Estimated by a model fitted to DFT

Q: What does surrogate r2SCAN give for Cu migration by the interstitial mechanism in ZnTe (F-43m) (zinc-blende, charge 0)?
A: The diffusion barrier is 0.29 eV.

Q: What does surrogate HSE06 give for Mg on Ga's site next to interstitial H in crystalline InGaZnO4, with Ga and Zn ordered in rows?
A: The pair binding energy for a Fermi level at mid-gap is 0.63 eV.

Q: What does surrogate HSE06 give for a cobalt atom at an interstitial site beside sulfur on the oxygen site in monoclinic HfO2 (remark: shallow levels aren't counted)?
A: The +7/+6 charge-state transition energy above the VBM is 0.73 eV.

Q: What does ML-estimated HSE06 give for interstitial iron diffusion in TiO2 (P42/mnm) (rutile, charge 0)?
A: The hopping barrier for long-range diffusion is 0.58 eV.

Q: What does ML-HSE06 give for a nearest-neighbor pair of a Se atom occupying a W site and a Mo atom occupying a W site in 2H-WSe2 (remark: shallow levels aren't counted)?
A: The (0/-1) level measured from the valence band maximum is 0.99 eV.

Task: estimate the ML-predicted HSE06 result for Sb replacing a C atom paired with Si in place of one C atom in diamond (remark: shallow levels aren't counted).
Answer: +1/-1 ionization level above the VBM 5.03 eV

Q: What does ML-estimated HSE06 give for the Be_Al-Ge_Al pair in α-Al2O3?
A: The complex binding energy for total charge +2 is -0.12 eV.

Q: What does ML-HSE06 give for a N atom occupying a Ge site next to Zr on the Ge site in diamond-cubic Ge (Fd-3m)?
A: The pair binding energy (N_Ge(0) + Zr_Ge(0) → N_Ge–Zr_Ge(0)) is 1.16 eV.